These calculated values have been blurred a little, so none is exact.

For a system consisting of S migration by the vacancy mechanism in ZrSiO4 (I41/amd, zircon-type, on O's site, paired with a vacancy of O, charge +2), the approximate HSE06 migration barrier in all three dimensions is 2.64 eV.
What does approximate HSE06 give for the migration barrier E_m in the [0 0 1] direction of interstitial Sb diffusion in β-silicon nitride (1+ charge state)? about 0.2 eV.
Approximate r2SCAN predicts the migration barrier E_m in the [1 0 0] direction for interstitial Pt diffusion in ordered ferroelectric Hf0.5Zr0.5O2 (neutral charge state) to be about 0.7 eV.
The approximate HSE06 value of the E_m in the (0 0 1) plane for vacancy-mediated Ga diffusion on the Ti sublattice in rutile titanium dioxide (5- charge state) (remark: The guest and the vacancy have formal charges of one sign, so they may repel, and be kept together only by the definition) is about 1.61 eV.
Going by approximate r2SCAN, the migration barrier E_m in the [1 0 0] direction for N migration by the interstitial mechanism in NiSi (Pnma, orthorhombic) should be about 0.56 eV.
The approximate r2SCAN migration barrier in all three dimensions for interstitial H diffusion in zinc-blende boron arsenide (1+ charge state) is 0.91 eV.
Within the approximate r2SCAN approximation, the E_m in the (0 0 1) plane for interstitial Sb diffusion in tetragonal tin monoxide (1- charge state) takes the value about 0.66 eV.
For the migration barrier E_m in the [0 0 1] direction for interstitial K diffusion in rutile titanium dioxide (1+ charge state), the approximate HSE06 value is 1.31 eV.
Evaluating the migration barrier in all three dimensions for Ge migration by the vacancy mechanism in Ir (Fm-3m, fcc, on Ir's site, paired with a vacancy of Ir) with approximate r2SCAN gives about 2.3 eV.
Using approximate r2SCAN, we find that the migration barrier in all three dimensions for interstitial Ru diffusion in bixbyite yttria (1+ charge state, unpaired electrons: 1) (remark: If the spin changes on the way, to 3 unpaired electrons, the barrier in r2SCAN could be as low as 2.10 eV; If the spin changes on the way, to 3 unpaired electrons, the barrier in HSE06 could be as low as 2.14 eV) is about 1.87 eV.
Property: migration barrier in all three dimensions; system: interstitial C diffusion in gallium arsenide (neutral charge state, unpaired electrons: 2) (remark: The search reached its limit of time before it had tried every likely hop, so a lower path is likelier than usual; If the spin changes on the way, to 0 unpaired electrons, the barrier in r2SCAN could be as low as 0.86 eV; If the spin changes on the way, to 0 unpaired electrons, the barrier in HSE06 could be as low as 0.87 eV); approximate r2SCAN value: about 0.9 eV.
For the E_m in the (0 0 1) plane for interstitial Ru diffusion in aluminum nitride (1+ charge state, unpaired electrons: 1) (remark: r2SCAN's barrier changed by +0.38 eV from the smaller supercell to the larger, so it may not be converged in the cell's size; The lowest form's or the saddle's largest moves, in the smaller cell and then in HSE06, add up to over 0.8 Å, so HSE06's value is less sure), the approximate HSE06 value is about 1.48 eV.
For the E_m in the (0 0 1) plane of Hf migration by the vacancy mechanism in YOF (R-3m, rhombohedral, on Y's site, paired with a vacancy of Y, charge -2), approximate r2SCAN yields about 3.35 eV.
Approximate r2SCAN migration barrier in all three dimensions for vacancy-mediated Mo diffusion on the Ta sublattice in bcc tantalum: 1.38 eV.
Property: E_m in the (0 0 1) plane; system: interstitial Zn diffusion in wurtzite beryllium oxide (2+ charge state); approximate r2SCAN value: about 1.49 eV.
The approximate r2SCAN result for the E_m in the (0 0 1) plane of Sb migration by the interstitial mechanism in BN (P63/mmc, hexagonal, charge +1, unpaired electrons: 2) is 0.33 eV.
